VMn4Ni15 (P4/mmm) by ML-r²SCAN => wavelength of the reflectance dip 595 nm
KMn6O8 (P21/m, #11) by ML-PBEsol => tensile modulus 155 GPa